Machine-learning estimates, not calculations

At the ML-predicted r2SCAN+rVV10 level, a film of K$_{2}$O(111) on Th$_{2}$N$_{2}$Te(101) shows a work of separation of 1.32 J/m².

At the ML-predicted r2SCAN+rVV10 level, a film of Ir$_{2}$Si(100) on CaF$_{2}$(111) (remark: this method failed a lab check: work of separation) shows a work of separation of 0.43 J/m².

According to ML-predicted r2SCAN+rVV10, a film of Mo$_{3}$B$_{2}$(110) on ScSb(100) has a work of separation of 2.64 J/m².

At the ML-predicted r2SCAN+rVV10 level, a film of Ru$_{2}$Si(010) on Ca$_{3}$SiO(001) (remark: this method failed a lab check: work of separation) shows a work of separation of 1.77 J/m².

According to ML-predicted r2SCAN+rVV10, a film of NbP(101) on SrS$_{2}$(112) (remark: this method failed a lab check: work of separation) has a work of separation of 1.75 J/m².

At the ML-predicted r2SCAN+rVV10 level, P42/mnm CoGa3(001) on Fm-3m Ac(100) shows a work of separation of 2.45 J/m².

At the ML-predicted r2SCAN+rVV10 level, a film of Au(100) on Zn$_{2}$V$_{2}$O$_{7}$(021) (remark: this method failed a lab check: work of separation) shows a work of separation of 0.49 J/m².

According to ML-predicted r2SCAN+rVV10, a film of Rh(110) on ZnF$_{2}$(110) (remark: this method failed a lab check: work of separation) has a work of separation of 0.84 J/m².

At the ML-predicted r2SCAN+rVV10 level, a film of SnSe$_{2}$(0001) on Sr$_{2}$TiO$_{4}$(001) shows a work of separation of 0.41 J/m².

At the ML-predicted r2SCAN+rVV10 level, Pm-3m TiRu(111) on P-3m1 SiTe2(01-11) shows a work of separation of 3.68 J/m².

According to ML-predicted r2SCAN+rVV10, P63/mmc Ti(0001) on R-3m NaTmS2(10-14) (remark: this method failed a lab check: work of separation) has a work of separation of 1.86 J/m².

According to ML-predicted r2SCAN+rVV10, a film of SrHfO$_{3}$(010) on KNiF$_{3}$(100) has a work of separation of 2.28 J/m².

At the ML-predicted r2SCAN+rVV10 level, a film of Nb$_{2}$C(011) on Sr$_{3}$P$_{4}$(110) (remark: this method failed a lab check: work of separation) shows a work of separation of 2.15 J/m².

At the ML-predicted r2SCAN+rVV10 level, the CuPd(110)/Re-terminated rhenium diboride-type ReB$_{2}$(0001) interface (remark: this method has passed no lab check, and failed one on pairs that react) shows a work of separation of 4.36 J/m².

According to ML-predicted r2SCAN+rVV10, a film of NiSi$_{3}$P$_{4}$(100) on CaMoO$_{4}$(001) has a work of separation of 0.49 J/m².

According to ML-predicted r2SCAN+rVV10, a film of Cu$_{2}$O(110) on InOF(101) has a work of separation of 0.87 J/m².

At the ML-predicted r2SCAN+rVV10 level, Pm-3m NbRh3(100) on I41/a CaWO4(001) (remark: this method failed a lab check: work of separation) shows a work of separation of 1.97 J/m².

At the ML-predicted r2SCAN+rVV10 level, a film of MoP(10-11) on SrGa$_{4}$(101) shows a work of separation of 2.82 J/m².

At the ML-predicted r2SCAN+rVV10 level, a film of AgI(110) on monoclinic Ga$_{2}$O$_{3}$(100) shows a work of separation of 0.21 J/m².

At the ML-predicted r2SCAN+rVV10 level, a film of TiGa$_{3}$(112) on Pd$_{5}$B$_{2}$(100) shows a work of separation of 3.27 J/m².

At the ML-predicted r2SCAN+rVV10 level, P6/mmm TaB2(10-12) on P-4m2 InGaSb2(001) [zincblende (100)] (remark: this method failed a lab check: work of separation) shows a work of separation of 2.32 J/m².

At the ML-predicted r2SCAN+rVV10 level, a film of BaNiO3(11-20) [P63/mmc] on CdAs2O6(10-10) [P-31m] shows a work of separation of 1.19 J/m².

According to ML-predicted r2SCAN+rVV10, Pnma Pt2Ge3(100) on F-43m BAs(110) (remark: this method failed a lab check: work of separation) has a work of separation of 1.81 J/m².

According to ML-predicted r2SCAN+rVV10, a film of MnSe(100) on Er$_{2}$O$_{2}$Se(01-11) has a work of separation of 1 J/m².